To the reader: each result here is what a machine-learned model estimates the named functional would give, not a calculation or measurement. Some random noise has been added.

For a system consisting of interstitial B next to interstitial Cr in beta-Si3N4 (P63/m), the ML-estimated HSE06 complex binding energy for neutral pair from neutral constituents (positive if bound) is 2.7 eV.
If ML-estimated r²SCAN is used for a layer of TiN(001) on a substrate of LaAlO3(11-20) (rhombohedral perovskite structure) with 0.44 ML of S sandwiched between them (remark: not checked against measurements), the resulting work of adhesion (energy per area to part the interface into relaxed surfaces, leaving the impurity where the energy is lower) is 0.3 J/m^2.
Note on the Be/SiGe(001) heterointerface hosting S substituting for Si (remark: an idealized interface): interface segregation energy with ML-estimated r²SCAN is -2.3 eV.
For interstitial Cr at an interface site in the TaMoN/Si(001) stack (remark: an idealized interface), ML-estimated r²SCAN gives the segregation energy as -2.7 eV.
For a system consisting of a pair made of rhenium replacing germanium and a hydrogen interstitial defect in zinc-blende Si0.5Ge0.5 (long-range-ordered alloy), the ML-estimated HSE06 association energy (neutral pair from neutral constituents, > 0 is attractive) is 2.52 eV.
The entry for Be occupying one Si site located at the SiGe(110)/Re boundary (remark: an idealized interface) records the ML-estimated r²SCAN segregation energy per atom (most stable interface position minus a position inside the semiconductor) as -1.32 eV.
ML-estimated HSE06 | the complex formed when the N interstitial joins a single Sn4V defect in diamond cubic silicon | sequential binding energy (energy with which the preformed neutral cluster holds one further neutral interstitial) | 2.6 eV
Property: binding energy (positive if they attract) (between neutral defects); system: a N–Cr defect pair (N_Si–Crᵢ) in zinc-blende SiGe (ordered alloy structure); ML-estimated HSE06 value: 2.51 eV.
ML-estimated HSE06 | interstitial Cr trapped by a vacant site bordered by four Bi in substitutional positions in Ge | attachment energy (one extra neutral interstitial joining a neutral cluster, positive if bound) | about 0.7 eV
Method: ML-estimated r²SCAN; property: segregation energy; structure: substitutional B at the Si(001) face beneath a layer of Au (fcc) (remark: an idealized interface); value: -0.13 eV.
Turning to an interface between Ni2B and Si(111) containing an interstitial Mn atom (remark: an idealized interface), the ML-estimated r²SCAN minimum segregation energy (interface minus semiconductor interior, at the most favourable site) amounts to -2.2 eV.
Property: relaxed work of separation (cost per unit area of detaching the film, with the impurity on the more favourable face); system: the Ni(111)/ZrO2(001) (tetragonal zirconia structure) interface with 9.0 atoms/nm² of Cr (remark: this method failed a lab check: a work of adhesion's change between two substrates); ML-estimated r²SCAN+rVV10 value: 2.1 J/m^2.
Estimated binding energy Eb (positive = bound) for neutral pair from neutral constituents for Au on Si's site next to H on Si's site in zinc-blende SiGe (F-43m, an ordered alloy) (ML-estimated HSE06): about 0.47 eV.
The ML-estimated HSE06 result for the interstitial trapping energy (energy before capture minus energy after, neutral charge states throughout) of the As3V cluster in diamond-cubic Ge (Fd-3m) with interstitial H attached is 2.29 eV.
